# ML estimates (not first-principles results)

When Zr incorporated on the Y sublattice (Zr_Y) in I3O9Y (space group P21/c) is calculated with ML-PBE0 (remark: further charges may be stable), the trap level E_t − E_v (+/0) is 3.7 eV.